Estimates, from a fitted model

# ML-estimated volume per atom V₀ [Å³]; ML-estimated coefficient of thermal conductivity [W/(m K)]; ML-estimated ΔH_f [eV/atom]; ML-estimated linear thermal expansion coefficient [ppm/K]
ZrSi₀.₁₅Ge₀.₈₅Pd | 16.8 4.28 -0.95 10
MgCuSO | 14.9 4.90 -1.43 12
Fmmm Cs2Ni3S4 | 24 1.75 -0.86 24
Pr₂Fe₁₃.₆Mn₃.₄ | 14.1 9.4 -0.01 12
HoGa3SI4Cl18 | 32 0.72 -1.08 28
Rb₂Cu₂S₃O₁₂ | 14.0 2.09 -1.63 17
TaZn | 15.8 26.5 -0.10 9
AsH₆CN₃F₆ | 10.4 0.99 -1.10 31